# Approximate values from a learned model (not calculations)

## CoNi2P12H18C21 [Pmn21]
ML-r²SCAN+rVV10 results
F_vib including zero-point energy at 1000 K: -6 meV atom⁻¹